Surrogate-model predictions

Task: estimate the ML-predicted HSE06 result for the Sc-on-Zr substitution adjacent to the K interstitial in monoclinic ZrO2 (remark: shallow levels aren't counted).
Answer: (+1/0) level measured from the valence band maximum 0.42 eV

Q: What does ML-HSE06 give for the nearest-neighbour configuration of the Sr_Hf substitutional defect and B occupying one Hf site in HfO2 (Pca21)?
A: The complex binding energy for total charge 0 is 1.86 eV.

Task: estimate the ML-estimated HSE06 result for Hf on Ga's site next to interstitial N in wurtzite GaN (P63mc).
Answer: energy lowering upon pairing, Hf_Ga(+1) + N_i(0) → Hf_Ga–N_i(+1) 0.57 eV

Q: What does ML-estimated HSE06 give for the Sb_Si-O_i pair in 4H-SiC (P63mc)?
A: The stabilization energy of the pair in Sb_Si(+1) + O_i(0) → Sb_Si–O_i(+1) is -0.06 eV.

Task: estimate the ML-HSE06 result for the Y-on-Al substitution adjacent to substitutional Be on the Al site in alpha-Al2O3 (R-3c).
Answer: binding energy (positive if they attract) (Be_Al(-1) + Y_Al(0) → Be_Al–Y_Al(-1)) 0.27 eV